Estimates, from a fitted model

Columns: ML-estimated formation enthalpy [eV/atom]; ML-estimated hardness [gigapascals]
rubidium barium beryllium fluoride RbBaBe₂F₇ = -3.71 2.05
MgSi = -0.10 4.90
B₄.₂₂₂Si₀.₇C₀.₃ = -0.08 25.4
LaB2Pt2W2 = -0.52 10.4
ZnZr2 = -0.22 2.53
MoO₄Si = -2.51 15.2
yttrium silicide Y₃Si = -0.55 2.90
Pt-V compound PtV₂ = -0.38 6.6